Predictions of a model fitted to DFT for real and hypothetical materials (not first-principles results):

Task: estimate the ML-DFT-r2SCAN result for MoPdGa (P-62m).
Answer: estimated band gap 0.00 eV

Task: estimate the ML-DFT-HSE06 result for a nickel substitutional on nitrogen in AcN (Fm-3m) (remark: further charges may be stable).
Answer: transition level above valence band (0/-1) 0.76 eV